Estimates, from a fitted model

Columns: ML-estimated enthalpy of formation [eV/atom]; ML-estimated bulk modulus K [GPa]
Ba3F24NbSn3Tl = -3.18 32.4
Cl2Hf = -1.79 46.2
CeO (cerium monoxide) = -3.16 131
In2Y = -0.56 63
Cl6HoKRb2 = -2.45 17.5
Be2S3 = -0.93 61
Nd13Sr2 = -0.02 26.5
CdDy2Fe2O7 = -2.61 171